Surrogate-model predictions

| Formula | Symmetry | System | Method | Result |
|---|---|---|---|---|
| beta-Ga2O3 | - | C on the O sublattice and N at an interstitial site on neighbouring sites | ML-HSE06 | complex binding energy with E_F at the host's own trapped hole's level -1.92 eV |
| θ-Al2O3 | - | S_O substitution next to an extra, interstitial N atom | ML-predicted HSE06 | binding energy with the Fermi level at mid-gap 0.11 eV |
| hexagonal La2O3 | - | Al on the La sublattice and one Nb atom in place of a host La atom side by side | surrogate HSE06 | binding energy (positive if they attract) (Al_La(0) + Nb_La(+1) → Al_La–Nb_La(+1)) 0.29 eV |
| rhombohedral LaAlO3 | - | P on Al's site next to a vacancy of La | ML-estimated HSE06 | binding energy of the neutral pair 8.58 eV |
| quartz-type GeO2 | - | complex of Ca replacing a Ge atom and substitutional P on the Ge sublattice | ML-estimated HSE06 | binding energy (attraction positive) for Ca_Ge(0) + P_Ge(+1) → Ca_Ge–P_Ge(+1) 1.05 eV |
| BN | F-43m | C_B-Cd_B complex | estimated HSE06 | neutral-state association energy 5.33 eV |
| hafnon, HfSiO4 | - | one K atom in place of a host Si atom in the first coordination shell of Mo substituting for Hf | ML-estimated HSE06 | association energy for K_Si(-1) + Mo_Hf(+2) → K_Si–Mo_Hf(+1) 1.62 eV |
| wurtzite AlN | - | nearest-neighbor pair of tin in place of one aluminum atom and magnesium replacing an aluminum atom | estimated HSE06 | binding energy (positive if they attract) (Mg_Al(-1) + Sn_Al(+1) → Mg_Al–Sn_Al(0)) 0.56 eV |
| β-Si3N4 | - | Be at a Si site paired with a C atom occupying a N site | ML-estimated HSE06 | binding energy at E_F = the valence band's top 3.52 eV |
| m-HfO2 | - | Nb on the Hf sublattice paired with the Nb_Hf substitutional defect at nearest-neighbour distance | ML-predicted HSE06 | binding energy of the pair in charge state -1 0.2 eV |
| rutile SnO2 | P42/mnm | Be on Sn's site next to Mn on Sn's site | ML-estimated HSE06 | binding energy of the neutral pair 1.24 eV |
| 4H-SiC | - | Mg in place of one Si atom paired with a Mn interstitial | ML-HSE06 | binding energy for E_F pinned at mid-gap 2.3 eV |
| diamond cubic Si | Fd-3m | Sc on Si's site next to interstitial Mn | estimated HSE06 | energy lowering upon pairing, Sc_Si(-1) + Mn_i(+1) → Sc_Si–Mn_i(0) 1.01 eV |
| fluorite CaF2 | - | S_F-Si_Ca pair | ML-estimated HSE06 | binding energy (positive if they attract) (S_F(-1) + Si_Ca(-2) → S_F–Si_Ca(-3)) 0.7 eV |
| InGaZnO4 | P2/m | As on O's site next to a vacancy of Zn, an ordered alloy | ML-estimated HSE06 | defect-pair binding energy for As_O(+4) + v_Zn(+1) → As_O–v_Zn(+5) 5.72 eV |
| CuAu-type InGaAs2 | - | nearest-neighbor pair of yttrium in place of one indium atom and aluminum at a gallium site, an ordered alloy | estimated HSE06 | binding energy (positive if they attract) (Fermi level at the conduction band's bottom) -0.06 eV |